# Surrogate-model predictions for known or invented materials

ML-DFT-r2SCAN predicts that Li9Mg3(PO4)4H3 (P63) has a c-axis hole effective mass of 9.3 m₀. ML-DFT-r2SCAN gives Al6 In5 Lu6 Mo1 O27 (Cm) a c-axis hole effective mass of 11.5 m₀. ML-r2SCAN+rVV10 gives Al1 Sb1 Te1 Zn1 (Cc) a c-axis hole effective mass of 0.49 m₀. ML-r2SCAN+U gives Cr2 O8 Sr1 Te1 (F222) a c-axis hole effective mass of 12.0 m₀. ML-DFT-r2SCAN gives CaZnOS (P63mc) a c-axis hole effective mass of 2.69 m₀. ML-r2SCAN+U predicts that Hg1 Mn1 O6 Te1 (P312) has a c-axis hole effective mass of 1.41 m₀. ML-r2SCAN+U predicts that Ag2TcF6 (P-3m1) has a c-axis hole effective mass of 10.7 m₀. ML-DFT-r2SCAN gives Gd1 Li1 O1 S1 (P4/nmm) a c-axis hole effective mass of 2.49 m₀. ML-DFT-r2SCAN gives Li2MnSnCl6 (R3) a c-axis hole effective mass of 3.2 m₀. ML-r2SCAN+rVV10 gives As1 K1 Pb1 (Pnma) a c-axis hole effective mass of 0.54 m₀. ML-r2SCAN+U predicts that Ba1 F6 Pd2 (P-31m) has a c-axis hole effective mass of 11.4 m₀. ML-r2SCAN+U gives MnFeMoO6 (P42nm) a c-axis hole effective mass of 4.8 m₀. ML-r2SCAN+U gives Mg14GdTiO16 (Pmmm) a c-axis hole effective mass of 16.3 m₀. ML-r2SCAN+U gives Al1 Ca2 O5 Sc1 (Pnma) a c-axis hole effective mass of 2.09 m₀. ML-DFT-r2SCAN predicts that Bi3 O6 Sc1 (R-3) has a c-axis hole effective mass of 2.87 m₀. ML-DFT-r2SCAN gives Fe3 O3 Sr2 Te2 (Pbam) a c-axis hole effective mass of 7.7 m₀. ML-r2SCAN+rVV10 predicts that H9PbC14I3ClO5 (P-1) has a c-axis hole effective mass of 1.73 m₀. ML-DFT-r2SCAN gives Ag1 Cd1 F3 (Pnma) a c-axis hole effective mass of 11.4 m₀. ML-r2SCAN+U+rVV10 gives Al1 Br3 Hg1 (R-3) a c-axis hole effective mass of 3.5 m₀. ML-DFT-r2SCAN predicts that Ra2GdCu2GaO7 (Ima2) has a c-axis hole effective mass of 0.73 m₀. ML-r2SCAN+rVV10 predicts that CsScCaCl6 (P-31c) has a c-axis hole effective mass of 9.7 m₀. ML-r2SCAN+rVV10 gives GeBr2 (germanium dibromide) (P-3m1) a c-axis hole effective mass of 1.79 m₀. ML-DFT-r2SCAN predicts that F8 Ga1 K2 Pa1 (P4/m) has a c-axis hole effective mass of 10.3 m₀. ML-DFT-r2SCAN predicts that Ba1 Ca2 O8 V2 (I41/acd) has a c-axis hole effective mass of 8.8 m₀.